Surrogate-model predictions

| formula | theory | remark | result |
|---|---|---|---|
| orthorhombic TiSi(110)/β-W(100) interface | estimated r2SCAN+rVV10 | - | interface separation energy 4.62 J/m2 |
| orthorhombic CoB(110)/hexagonal VB₂(10-12) interface | estimated r2SCAN+rVV10 | - | interface separation energy 5.27 J/m2 |
| P3121 GeO2(10-10) on F-43m AlAs(110) | estimated r2SCAN+rVV10 | - | interface separation energy 2.27 J/m2 |
| W(110) on ZrSi2(001) (C49 structure) | estimated r2SCAN+rVV10 | this method has passed no lab check, and failed one on pairs that react | work of interfacial separation per unit area 4.13 J/m2 |
| GaN(10−10)/Tl(0001) interface | estimated r2SCAN+rVV10 | this method failed its lab check | work of interfacial separation per unit area 0.85 J/m2 |
| cubic CdTe(100)/hexagonal BaAgP(10-10) interface | estimated r2SCAN+rVV10 | - | interface separation energy 0.78 J/m2 |
| P4/mmm TiAlN2(110) [rock salt (100)] on P-4m2 InGaAs2(100) [zincblende (110)] | estimated r2SCAN+rVV10 | this method failed a lab check: work of separation | interface separation energy 0.86 J/m2 |
| η′-Cu₆Sn₅(001)/tetragonal Ti₅Se₄(110) interface | estimated r2SCAN+rVV10 | - | interface separation energy 1.11 J/m2 |
| orthorhombic Nb₅B₆(010)/chalcopyrite ZnSnSb₂(100) interface | estimated r2SCAN+rVV10 | this method failed a lab check: work of separation | interface separation energy 2.62 J/m2 |
| I4/mcm Ir3Si(001) on Pa-3 MgTe2(100) | estimated r2SCAN+rVV10 | this method failed a lab check: work of separation | interface separation energy 2.12 J/m2 |
| cubic Si(111)/cubic GaP(111)B interface | estimated r2SCAN+rVV10 | - | interface separation energy 2.26 J/m2 |
| tetragonal MnF₂(110)/orthorhombic Rb₂S₅(001) interface | estimated r2SCAN+rVV10 | - | interface separation energy 0.54 J/m2 |
| fcc Pb(100)/hexagonal Pt₂Ge(10-11) interface | estimated r2SCAN+rVV10 | - | interface separation energy 2.09 J/m2 |
| hexagonal Dy(0001)/hexagonal LaZn₅(10-10) interface | estimated r2SCAN+rVV10 | - | interface separation energy 2.57 J/m2 |
| tetragonal MoSi₂(110)/rhombohedral Bi₂GeTe₄(0001) interface | estimated r2SCAN+rVV10 | this method failed a lab check: work of separation | interface separation energy 1.42 J/m2 |
| cubic FeRh(110)/η′-Cu₆Sn₅(100) interface | estimated r2SCAN+rVV10 | - | interface separation energy 2.53 J/m2 |
| hexagonal ZrB₂(10-11)/hexagonal Co(0001) interface | estimated r2SCAN+rVV10 | - | interface separation energy 4.1 J/m2 |
| CrB-type TaB(010)/tetragonal BaAu₂O₄(100) interface | estimated r2SCAN+rVV10 | this method failed a lab check: work of separation | interface separation energy 4.99 J/m2 |
| tetragonal Ag₄SiO₄(101)/rhombohedral Sb₂Te₃(0001) interface | estimated r2SCAN+rVV10 | - | interface separation energy 0.79 J/m2 |
| cubic ScAl₃(111)/cubic SrHg(110) interface | estimated r2SCAN+rVV10 | - | interface separation energy 1.6 J/m2 |
| hexagonal CdSe(10-10)/rhombohedral KPrO₂(0001) interface | estimated r2SCAN+rVV10 | - | interface separation energy 0.36 J/m2 |
| orthorhombic perovskite SrRuO₃(100)/perovskite GdScO₃(001) interface | estimated r2SCAN+rVV10 | this method failed a lab check: work of separation | interface separation energy 3.73 J/m2 |
| P63/mmc MnBi(10-10) on P63/mmc Sr(0001) | estimated r2SCAN+rVV10 | - | interface separation energy 1.44 J/m2 |
| CsCl-type PrHg(111)/bcc Na(110) interface | estimated r2SCAN+rVV10 | - | interface separation energy 0.88 J/m2 |
| α-Cr₂O₃(10-11)/rock-salt TbN(100) interface | estimated r2SCAN+rVV10 | - | interface separation energy 2.06 J/m2 |
| cubic ErSb(100)/orthorhombic Cu₃Sn(021) interface | estimated r2SCAN+rVV10 | - | interface separation energy 1.42 J/m2 |
| cubic ZnSe(100)/trigonal La₂O₂S(01-11) interface | estimated r2SCAN+rVV10 | - | interface separation energy 0.81 J/m2 |
| Pm-3m AuZn(100) on Fm-3m PtSn2(110) | estimated r2SCAN+rVV10 | - | interface separation energy 1.91 J/m2 |
| cubic ZrRu(111)/cubic Laves phase ZrW₂(111) interface | estimated r2SCAN+rVV10 | - | interface separation energy 5.07 J/m2 |
| Fm-3m TaN(100) on R32 Ni3Se2(01-12) | estimated r2SCAN+rVV10 | - | interface separation energy 1 J/m2 |
| Li(110) on RuB2(110) (ruthenium diboride structure) | estimated r2SCAN+rVV10 | this method has passed no lab check, and failed one on pairs that react | work of interfacial separation per unit area 2.72 J/m2 |
| R-3m NaLuS2(0001) on Pnma MoO3(100) | estimated r2SCAN+rVV10 | - | interface separation energy 0.64 J/m2 |